Task: estimate the ML-r²SCAN+rVV10 with HSE06 band edges result for Cmcm Al2TiO5(010) on Cmcm DyCl3(010) (remark: 4f levels left out).
Answer: hole barrier from Al2TiO5 into DyCl3 -0.81 eV

Q: What does ML-r²SCAN+rVV10 with HSE06 band edges give for the TiO2 (101) (I4_1/amd)/orthorhombic YAlO3 (001) heterointerface, lattice match 2?
A: The hole barrier from TiO2 into YAlO3 is -0.30 eV.

Q: What does ML-r²SCAN+rVV10 with HSE06 band edges give for the cubic MnS (100)/cubic CeO2 (110) heterointerface?
A: The hole barrier from MnS into CeO2 is 2.22 eV.

Q: What does ML-r²SCAN+rVV10 with HSE06 band edges give for the cubic TiNiSn (110)/zircon-type ZrSiO4 (100) heterointerface?
A: The hole barrier from TiNiSn into ZrSiO4 is 4.24 eV.

Q: What does ML-r²SCAN+rVV10 with HSE06 band edges give for the tetragonal Nd2O2Te (101)/orthorhombic BaTiO3 (100) heterointerface (remark: 4f levels left out)?
A: The hole barrier from Nd2O2Te into BaTiO3 is 2.59 eV.

Task: estimate the ML-r²SCAN+rVV10 with HSE06 band edges result for Pnma Ca3SiO(110) on I4/m Ga2Te5(101).
Answer: hole barrier from Ca3SiO into Ga2Te5 1.25 eV

Task: estimate the ML-r²SCAN+rVV10 with HSE06 band edges result for the monoclinic Cu2SiS3 (010)/orthorhombic CsPbBr3 (010) heterointerface.
Answer: hole barrier from Cu2SiS3 into CsPbBr3 0.16 eV

Task: estimate the ML-r²SCAN+rVV10 with HSE06 band edges result for the orthorhombic Ca3AsN (100)/tetragonal AgGaSe2 (101) heterointerface.
Answer: hole barrier from Ca3AsN into AgGaSe2 1.00 eV